Surrogate-model predictions

We ran ML-estimated r2SCAN+rVV10 on the NbRh3 (100) [Pm-3m]/platinum monogermanide (001) [Pnma] interface and found that its ideal work of separation (W_sep) is 3.64 J/m².

We ran ML-estimated r2SCAN+rVV10 on the molybdenum disulfide (0001) [P63/mmc]/tin dioxide (110) [P42/mnm] interface and found that its ideal work of separation (W_sep) is 0.36 J/m².

We ran ML-estimated r2SCAN+rVV10 on Fd-3m LaMg2(100) on P6/mmm TiB2(10-12) and found that its ideal work of separation (W_sep) is 3.58 J/m².

When the platinum manganese (101) [P4/mmm]/tantalum diantimonide (20-1) [C2/m] interface is calculated with ML-estimated r2SCAN+rVV10, the ideal work of separation (W_sep) is 2.23 J/m².